Estimates for ideal, clean interfaces

Task: estimate the surrogate r2SCAN+rVV10 result for P-6m2 NbN(10-10) on F-43m InP(110) (remark: this method failed a lab check: work of separation).
Answer: work of separation W_sep 0.54 J m-2

Task: estimate the surrogate r2SCAN+rVV10 result for β-KBiS2(11-20) with a tetragonal VNi3(001) overlayer (remark: this method failed a lab check: work of separation).
Answer: work of separation W_sep 2.02 J m-2

Q: What does surrogate r2SCAN+rVV10 give for rocksaline MgMoN2(0001) with a C40 TaGe2(0001) overlayer (remark: this method failed a lab check: work of separation)?
A: The work of separation W_sep is 2.04 J m-2.

Q: What does surrogate r2SCAN+rVV10 give for the Ta-terminated tungsten carbide-structured TaN(10−11)/AgMg(110) interface (remark: this method has passed no lab check, and failed one on pairs that react)?
A: The work of separation W_sep is 2.77 J m-2.

Q: What does surrogate r2SCAN+rVV10 give for fcc Pd(110) with a rhombohedral PtTe(0001) overlayer?
A: The work of separation W_sep is 2.18 J m-2.

Q: What does surrogate r2SCAN+rVV10 give for hexagonal Ru(10-10) with a tetragonal Hf3Ge(100) overlayer?
A: The work of separation W_sep is 5.01 J m-2.

Task: estimate the surrogate r2SCAN+rVV10 result for trigonal BaZnO2(01-12) with a cubic CdS(110) overlayer.
Answer: work of separation W_sep 1.17 J m-2

Q: What does surrogate r2SCAN+rVV10 give for tetragonal AlGaAs2(100) [zincblende (110)] with a cubic NaCl(110) overlayer?
A: The work of separation W_sep is 0.87 J m-2.

Task: estimate the surrogate r2SCAN+rVV10 result for orthorhombic Co2Si(100) with a cubic VH2(111) overlayer.
Answer: work of separation W_sep 3.51 J m-2

Task: estimate the surrogate r2SCAN+rVV10 result for the MgB-terminated MgB2(10−14)/Ag(111) interface (remark: this method has passed no lab check, and failed one on pairs that react).
Answer: work of separation W_sep 1.95 J m-2

Task: estimate the surrogate r2SCAN+rVV10 result for trigonal NiTe2(0001) with a cubic FeNi3(111) overlayer.
Answer: work of separation W_sep 2.15 J m-2

Q: What does surrogate r2SCAN+rVV10 give for trigonal Co2AlSi2(0001) with a tetragonal TiAl3(101) overlayer?
A: The work of separation W_sep is 3.51 J m-2.